ML estimates for known or invented materials:

According to ML-DFT-r2SCAN, Cd₄InPtAu₆ [#156] has a small-sphere absorption in water over the 700–1350 nm range of 2.81 μm²/μm³.

At the ML-DFT-r2SCAN level, Hf₆As₂S [#12] shows a small-sphere absorption in water over the 700–1350 nm range of 5.10 μm²/μm³.

At the ML-DFT-r2SCAN level, MgNi₃Ge₂ [#194] shows a small-sphere absorption in water over the 700–1350 nm range of 5.69 μm²/μm³.

At the ML-DFT-r2SCAN level, CaAuGa4 [Cmcm] shows a small-sphere absorption in water over the 700–1350 nm range of 3.07 μm²/μm³.